{"compound": "Al(100) contact to single-layer PtSe2", "method": "ML-r2SCAN+rVV10 with HSE06 band edges", "remark": "this method failed a lab check", "ΦBn [eV]": 0.94}
{"compound": "Na(110) on Mo-ended tungsten carbide-type MoC(0001)", "method": "ML-r2SCAN+rVV10", "remark": "this method failed a lab check", "W_sep [J/m^2]": 1.30}
{"compound": "Al2PtPd", "space_group": "P4/mmm", "method": "ML-r2SCAN+rVV10", "compression modulus [GPa]": 195}
{"compound": "amorphous Ge11Se40Te49", "method": "ML-r2SCAN with HSE06's shift", "remark": "a learned potential made the glass; this method failed a lab check", "estimated optical gap E_opt from Tauc extrapolation [eV]": 0.82}
{"compound": "RhSi/Ge(111) metal-semiconductor junction", "method": "ML-r2SCAN with HSE06 band edges", "remark": "this method failed a lab check", "ΦBn [eV]": 0.66}
{"compound": "Na3AgMo2O8", "space_group": "R-3m", "method": "ML-r2SCAN", "conduction-band effective mass [m0]": 4.9}
{"compound": "Gd2Ba6As3CO7", "space_group": "R3m", "method": "ML-r2SCAN+rVV10", "heat of formation [eV/atom]": -2.50}
{"compound": "ZnCu4La5", "space_group": "P4/mmm", "method": "ML-r2SCAN", "bare plasma frequency ωpl [eV]": 4.46}
{"compound": "Hf4TiSn3O16", "space_group": "P1", "system": "(010) surface, from the bulk band edges", "method": "ML-r2SCAN", "ionisation energy [eV]": 7.78}
{"compound": "GaAs0.8125P0.1875/In0.6875Al0.3125P interface, (110) orientation, at the in-plane lattice constant of GaAs0.5P0.5", "method": "ML-HSE06 + spin-orbit coupling", "remark": "this method failed a lab check", "conduction band offset of In0.6875Al0.3125P with respect to GaAs0.8125P0.1875 [eV]": -0.25}
{"compound": "Hf2Na8TeSe7", "space_group": "P4_2/nmc", "system": "(001)-oriented surface", "method": "ML-r2SCAN+rVV10", "ionisation energy [eV]": 4.84}
{"compound": "Ni5Zn4Rh", "space_group": "P4/mmm", "method": "ML-r2SCAN", "shear elastic modulus [GPa]": 71}
{"compound": "Ba2Sb2O7", "space_group": "P-1", "system": "(1-10)-oriented surface, from the bulk band edges", "method": "ML-r2SCAN", "ionisation energy [eV]": 5.85}
{"compound": "Zr2MgSc8", "space_group": "C2/m", "system": "(010)-oriented surface", "method": "ML-r2SCAN", "specific surface energy [J/m^2]": 1.31}
{"compound": "indium antimonate", "space_group": "Cmmm", "system": "(111)-oriented surface", "method": "ML-r2SCAN", "ionisation energy [eV]": 7.18}
{"compound": "TiZrSr2O6", "space_group": "P4mm", "system": "Ti on the Zr site (Ti_Zr), in the growth that favours it most", "method": "ML-r2SCAN with HSE06 band edges", "remark": "further charges may be stable", "ΔHf (EF = E_VBM + Eg/2) [eV]": 0.02}
{"compound": "Ca4Au5", "space_group": "P-1", "method": "ML-r2SCAN", "bare plasma frequency ωpl [eV]": 3.73}
{"compound": "W(110) on monoclinic tungsten trioxide-type WO3(−101)", "method": "ML-r2SCAN+rVV10", "remark": "this method failed a lab check", "W_sep [J/m^2]": 1.60}
{"compound": "I4/mmm Ca4As2O(001) on P4/nmm PrOI(001)", "method": "ML-r2SCAN+rVV10 with HSE06 band edges", "remark": "4f levels left out", "valence band offset of Ca4As2O with respect to PrOI [eV]": 3.03}
{"compound": "Hf3HgNd3SbO14", "space_group": "P2/c", "method": "ML-r2SCAN", "heat of formation [eV/atom]": -3.15}
{"compound": "Zr(0001) on Hf-ended orthorhombic perovskite-type SrHfO3(101)", "method": "ML-r2SCAN+rVV10 with HSE06 band edges", "ΦBn [eV]": 1.59}
{"compound": "BaTiO3/La0.5Bi0.5ScO3 on SrSnO3(001)", "method": "an ML model of a dielectric-dependent hybrid + spin-orbit coupling", "remark": "this method failed a lab check", "conduction band offset of La0.5Bi0.5ScO3 with respect to BaTiO3 [eV]": 1.27}
{"compound": "RaCaSe2", "space_group": "R-3m", "method": "ML-r2SCAN and r2SCAN+rVV10", "static k value": 12.4}
{"compound": "amorphous Nb0.61Zr0.36Ti0.03O1.058N0.831", "method": "ML-r2SCAN+rVV10", "remark": "a learned potential made the glass", "formation energy [eV/atom]": -2.33}